Estimated by a model fitted to DFT

When a pair made of Be on the Ti site and a vacant O site in anatase TiO₂ in I4₁/amd is calculated with estimated HSE06 hybrid DFT, the E_bind (energy released on pairing) for Fermi energy at mid-gap is 0.93 eV.